Surrogate-model predictions

* monoclinic ZrO2 in P21/c, Ti occupying one Zr site paired with substitutional Ti on the Zr site at nearest-neighbour distance: estimated HSE06 binding energy of the +1 complex 0.17 eV
* polar orthorhombic HfO2, nearest-neighbor pair of a V_O vacancy and a Mn_Hf substitution: ML-estimated HSE06 E_B (neutral) 3.95 eV
* wurtzite GaN, single Na interstitial as a nearest neighbour of an extra F atom between lattice sites: ML-HSE06 E_B (neutral) 3.37 eV
* α-Al2O3, As on Al's site next to Li on Al's site: surrogate HSE06 binding energy of the complex formed via As_Al(+2) + Li_Al(-1) → As_Al–Li_Al(+1) 1.34 eV
* silicon, interstitial Cu next to interstitial Cu: ML-estimated HSE06 energy lowering upon pairing, Cu_i(0) + Cu_i(0) → Cu_i–Cu_i(0) 0.63 eV
* wurtzite ZnO in P63mc, nearest-neighbor pair of a Zn atom at an interstitial site and F in place of one O atom: surrogate HSE06 binding energy (Fermi level at the valence band's top) -1.17 eV
* fluorite CaF2, first-neighbour pair formed by the Si_Ca substitutional defect and Si substituting for Ca: ML-predicted HSE06 charge-conserving binding energy for Si_Ca(0) + Si_Ca(0) → Si_Ca–Si_Ca(0) 2.08 eV
* β-Ga2O3, complex of N substituting for O and an O interstitial: ML-HSE06 charge-conserving binding energy for N_O(+2) + O_i(+1) → N_O–O_i(+3) 1.64 eV
* beta-Si3N4, Sn at a site normally held by Si immediately neighbouring Al on the Si sublattice: ML-estimated HSE06 fixed-charge binding energy for Al_Si(0) + Sn_Si(0) → Al_Si–Sn_Si(0) 0 eV
* Hf0.5Zr0.5O2 in hafnia's polar orthorhombic form, with Hf and Zr in alternate (001) planes, Sr on Hf's site next to interstitial Mn: estimated HSE06 binding energy (Fermi level at the conduction band's bottom) -0.16 eV
* zinc-blende GaAs in F-43m, O_As-Sc_Ga complex: ML-predicted HSE06 binding energy with pair and constituents neutral 0.84 eV
* bulk 2H-MoS2, I substituting for S paired with Re in place of one Mo atom: ML-HSE06 complex binding energy with E_F at mid-gap -0.31 eV